BaMg$_{15}$Cd$_8$Te$_8$S$_{16}$ (space group P1), (22$\bar{1}$) surface plane by ML-r2SCAN -> surface energy 0.44 J/m²
Hf2NiTm (space group P2_1/m, #11), (10-1)-oriented surface by ML-r2SCAN -> surface energy 1.58 J/m²
aluminium (space group P6$_3$/mmc), Ba in dilute solid solution by ML-r2SCAN -> heat of solution from its element 2.82 eV
FeSb on amorphous HfO2 by ML-r2SCAN (remark: a learned potential made the glass; this method failed a lab check) -> effective work function 4.65 eV
Dy$_2$MgSe$_4$ spinel, Mg$_{i}$ by ML-HSE06 (remark: further charges may be stable; 4f levels left out) -> transition level above valence band (+1/0) 2.12 eV
Ta$_6$Ga$_4$Ni$_2$Au$_9$ (space group R3m) by ML-r2SCAN -> formation energy -0.15 eV per atom
indium titanate (space group Pnma), Ti$_{In}$, defect formation energy minimized over growth conditions by ML-r2SCAN with HSE06 band edges (remark: further charges may be stable) -> formation energy with Fermi level in mid gap -0.77 eV
ZnMgAl$_4$O$_8$ (space group R3m) by ML-r2SCAN+U and HSE06 -> static dielectric constant 8.7
amorphous 54.9SiO$_2$–41.5TiO$_2$–3.6La$_2$O$_3$ (mol%) by an ML model of a learned potential -> density 3.12 g/cm³
Y$_2$Pd$_2$O$_5$ (space group Pmmn) by ML-r2SCAN -> mean linear thermal expansion at 300 K 6.6 ppm/K
bilayer Nb2STe4 by ML-r2SCAN+rVV10 (remark: this method failed a lab check) -> work of separation 0.341 J/m²
Si$_3$As$_2$Se$_8$ (space group Pccm) by ML-r2SCAN+rVV10 -> electron effective mass 0.53 electron masses
LuOsH5 (space group Cmcm, #63) by ML-HSE06 -> electronic permittivity 6.81
BaB$_8$C$_2$N$_6$ (space group Pnnm) by ML-r2SCAN -> electron effective mass 0.58 electron masses
HfZrO$_4$(110) (P$\bar{1}$) [baddeleyite (110)] covered by AgIn$_5$Se$_8$(001) (P$\bar{4}$2m) by ML-r2SCAN+rVV10 (remark: this method failed a lab check) -> work of separation 0.65 J/m²
Cd2CrMoO8 (space group I-4) by ML-r2SCAN -> predicted band gap 2.13 eV